Estimates for ideal, clean interfaces

- cubic ScB12(100)/tetragonal Hf3Ge2(100) stack: surrogate r2SCAN+rVV10 interface separation energy 4.4 J m-2
- rhombohedral CuInO2(01-12)/wurtzite-derived Zn2PN3(100) stack: surrogate r2SCAN+rVV10 interface separation energy 0.9 J m-2
- I4/m Ti4O5(101) on P-3m1 MgBr2(0001): surrogate r2SCAN+rVV10 (remark: this method failed a lab check: work of separation) interface separation energy 0.5 J m-2
- rhombohedral BaTiF6(01-12)/cubic Cs2PbCl6(100) stack: surrogate r2SCAN+rVV10 interface separation energy 0.2 J m-2